Machine-learning estimates, not calculations

Pnma NaMgF3(101) on Cmc21 Rb2Se3(010) by ML-estimated r2SCAN+rVV10 => ideal work of separation (W_sep) 0.58 J m-2
P63/mmc C(0001) on I41md NbAs(001) by ML-estimated r2SCAN+rVV10 => ideal work of separation (W_sep) 1.41 J m-2